Machine-learning estimates, not calculations

Calculations on a rhombohedral Bi₂GeTe₄(0001)/rhombohedral MgPSe₃(0001) junction with surrogate r²SCAN+rVV10 yield an ideal work of separation (W_sep) of 0.2 J/m^2.

Calculations on a tetragonal SrMoO₄(112)/rhombohedral TlErS₂(0001) junction with surrogate r²SCAN+rVV10 yield an ideal work of separation (W_sep) of 0.3 J/m^2.

With surrogate r²SCAN+rVV10, we obtain for a cubic LaMg(110)/α-CaF₂(110) junction (remark: this method failed a lab check: work of separation) an ideal work of separation (W_sep) of 1.2 J/m^2.

Calculations on a rhombohedral Sb(0001)/cubic ZrIr₃(111) junction with surrogate r²SCAN+rVV10 yield an ideal work of separation (W_sep) of 2.1 J/m^2.

Calculations on a rhombohedral Y₂C(0001)/hexagonal Hf₃Al₃C₅(0001) junction with surrogate r²SCAN+rVV10 yield an ideal work of separation (W_sep) of 2.4 J/m^2.

With surrogate r²SCAN+rVV10, we obtain for Fm-3m K2S(110) on Pnma YCrO3(100) an ideal work of separation (W_sep) of 1.3 J/m^2.

Calculations on a hexagonal LaGa₂(0001)/bct In(001) junction with surrogate r²SCAN+rVV10 yield an ideal work of separation (W_sep) of 2 J/m^2.

Calculations on an orthorhombic FeB(001)/orthorhombic FeP₂(101) junction with surrogate r²SCAN+rVV10 (remark: this method failed a lab check: work of separation) yield an ideal work of separation (W_sep) of 3.2 J/m^2.

With surrogate r²SCAN+rVV10, we obtain for Fd-3m ZrW2(100) on Fd-3m Si(111) (remark: this method failed a lab check: work of separation) an ideal work of separation (W_sep) of 4.5 J/m^2.

Calculations on Pm-3m Ti3AlN(111) on P-6m2 NbN(10-11) with surrogate r²SCAN+rVV10 yield an ideal work of separation (W_sep) of 3.9 J/m^2.

With surrogate r²SCAN+rVV10, we obtain for a cubic LaPt₂(100)/B2 PrCd(110) junction an ideal work of separation (W_sep) of 2.5 J/m^2.

With surrogate r²SCAN+rVV10, we obtain for Fm-3m AcH2(110) on Cmcm TiSi2(010) an ideal work of separation (W_sep) of 1.7 J/m^2.

With surrogate r²SCAN+rVV10, we obtain for a chalcopyrite MgGeAs₂(001)/cubic RuSe₂(100) junction an ideal work of separation (W_sep) of 1.6 J/m^2.

With surrogate r²SCAN+rVV10, we obtain for a face-centered cubic Au(111)/hexagonal TiB₂(0001) junction an ideal work of separation (W_sep) of 4.8 J/m^2.

With surrogate r²SCAN+rVV10, we obtain for a hexagonal Mg(101̄0)/body-centered cubic Nb(100) junction an ideal work of separation (W_sep) of 2.4 J/m^2.

Calculations on a fcc Cu(100)/monoclinic As₂Te₃(201) junction with surrogate r²SCAN+rVV10 (remark: this method failed a lab check: work of separation) yield an ideal work of separation (W_sep) of 1.4 J/m^2.